Pt3Tc/a-ZrO2 interface; ML-r2SCAN (remark: a learned potential made the glass; this method failed a lab check); Φ_m,eff 4.83 eV
1L-PdSe2 contacted by Ir(111); ML-r²SCAN+rVV10; rigid work of separation 2.70 J/m²